Read every value below as a machine-learned estimate of what the stated method would give, not as a calculation or measurement. Some random noise has been added.

The ML-estimated r2SCAN+rVV10 functional places the work of separation for the In(101)/YAlO3(100) interface with oxygen at an areal density of 11.4 nm^-2 (remark: this method failed a lab check: a work of adhesion's change between two substrates) at about 1.7 J/m^2.
The ML-estimated r2SCAN value of the interfacial work of separation (both surfaces relaxed, impurity retained by the one that binds it more strongly) for a layer of Ca(111) on a substrate of B-terminated W2B(001) with 3.2 atoms/nm² of oxygen sandwiched between them (remark: not checked against measurements) is about 1.46 J/m^2.
The table lists the ML-estimated r2SCAN+rVV10 separation energy per unit area (after relaxation, impurity kept on the side that minimizes the energy) for Sn(100) bonded to TaC(001) with 9.2 fluorine atoms per square nanometre in between (remark: this method has passed no lab check, and failed one on pairs that react) as 0.83 J/m^2.
Within ML-estimated r2SCAN, the work of adhesion (energy per area to part the interface into relaxed surfaces, leaving the impurity where the energy is lower) for the interface between Sn(100) and Mo2B(101) containing a sheet density of 2.5e14 oxygen atoms per cm² (remark: not checked against measurements) comes to 1.8 J/m^2.
We report the ML-estimated r2SCAN relaxed separation work (lower of the values for leaving the impurity on the film or on the substrate) for a film of Au(111) on W2C(111) with fluorine at 12.2 atoms per nm² at the interface (remark: not checked against measurements) as about 0.1 J/m^2.
In the case of Rh(111) bonded to KTaO3(110) with nitrogen at 2/3 monolayer coverage in between (remark: not checked against measurements), the impurity-modified work of separation from ML-estimated r2SCAN is 0.1 J/m^2.
In this work, the relaxed work of adhesion for Fe(110) bonded to WO3(001) with 3.7 atoms/nm² of oxygen in between (remark: not checked against measurements) at the ML-estimated r2SCAN level is about 0.76 J/m^2.
